Neural-network predictions for known or invented materials (not first-principles results).

Formula	Symmetry	System	Method	Change in total supercell magnetisation on introducing a vacancy [μB]
tetragonal Ag₂BeGeSe₄	I-42m, #121	neutral vacant Se site (Va_Se)	ML-r2SCAN	-0.001